{"formula": "ZrAg2", "sg": "P63/mmc", "case": "(10-11) surface", "xc": "ML-DFT (r2SCAN)", "work function [eV]": 4.0}
{"formula": "MnHCl3", "sg": "P-1", "xc": "ML-r²SCAN+U+rVV10", "hole mass [m_e]": 5}
{"formula": "Zr27.6Al6.9O65.5 glass", "xc": "ML-r²SCAN with HSE06's shift", "remark": "a learned potential made the glass; this method failed a lab check", "estimated Tauc gap [eV]": 5.2}
{"formula": "KTaxSb1−xO3 (x = 0.25)–La0.5Bi0.5Al0.25Lu0.75O3 heterointerface, coherently strained to (001)-oriented BaSn0.25Ti0.75O3", "xc": "an ML model of a dielectric-dependent hybrid + spin-orbit coupling", "remark": "this method failed a lab check", "hole barrier from the first layer into the second [eV]": -1.6}
{"formula": "ZrTi2AlAs6Pt3(1 0 0) slab", "sg": "No. 99", "xc": "ML-DFT (r2SCAN)", "work function [eV]": 4.7}
{"formula": "La15.4Al12.6Si11.4O52.1N8.5 glass", "xc": "an ML model of a learned potential", "density [g/cm³]": 4.4}
{"formula": "Ga4Bi3As", "sg": "No. 215", "xc": "ML-r²SCAN+rVV10", "bulk modulus [GPa]": 49}
{"formula": "In0.5Ga0.5As0.5Sb0.5–AlAs1−xSbx (x = 0.3125) heterointerface, coherently strained to (001)-oriented InP", "xc": "ML-HSE06 + spin-orbit coupling", "remark": "this method failed a lab check", "hole barrier from the first layer into the second [eV]": 0.7}
{"formula": "MgP2", "sg": "Pna21", "case": "Si on P's site", "xc": "an ML model of the study of a defect (r²SCAN, against HSE06's band edges)", "remark": "further charges may be stable", "defect's formation energy in mid-gap, under the growth that favours it [eV]": 1.9}
{"formula": "InxAl1−xP (x = 0.6875)–AlxGa1−xAs (x = 0.5625) heterointerface, coherently strained to (110)-oriented In0.49Ga0.51As", "xc": "ML-HSE06 + spin-orbit coupling", "remark": "this method failed a lab check", "electron barrier from the first layer into the second [eV]": 0.0}
{"formula": "Er4PtSe3", "sg": "No. 65", "case": "neutral platinum vacancy defect (Vac_Pt), Pt-rich", "xc": "ML-r²SCAN+rVV10", "formation energy [eV]": 3.2}
{"formula": "monolayer ZrS2 on Au(110)", "xc": "ML-r²SCAN+rVV10 with HSE06 band edges", "remark": "this method failed a lab check", "electron barrier [eV]": 0.3}
{"formula": "Al4B6O15", "sg": "No. 146", "case": "magnesium replacing aluminum (Mg_Al)", "xc": "ML-r²SCAN with HSE06 band edges", "remark": "further charges may be stable", "transition level above valence band (0/-1) [eV]": 1.9}
{"formula": "TeO2", "sg": "No. 166", "case": "fluorine replacing tellurium (F_Te), in the growth regime where the defect forms most readily", "xc": "ML-r²SCAN+rVV10 with HSE06 band edges", "remark": "further charges may be stable", "formation energy with Fermi level in mid gap [eV]": 2.0}
{"formula": "Ca2LaCu6(30-31) slab", "sg": "No. 191", "xc": "an ML model of the study of adsorption in HSE06+D4 (starting from r²SCAN+rVV10's structures)", "adsorption energy of H by HSE06+D4 [eV]": -0.6}
{"formula": "AlAs1−xPx (x = 0.875)–AlxGa1−xP (x = 0.1875) heterointerface, coherently strained to (110)-oriented Al0.625Ga0.375P", "xc": "ML-HSE06 + spin-orbit coupling", "remark": "this method failed a lab check", "electron barrier from the first layer into the second [eV]": 0.5}